Estimated by a model fitted to DFT

Within ML-HSE06, S at a site normally held by Si and one Cr atom in an interstitial position side by side in diamond cubic Si is found to have a pair binding energy for a Fermi level at mid-gap of 0.9 eV.
Within ML-estimated HSE06 hybrid DFT, a vanadium interstitial defect neighboring a C substitutional on Si in α-quartz SiO2 is found to have a binding energy of the complex (neutral pair from neutral constituents, > 0 is attractive) of 1.84 eV.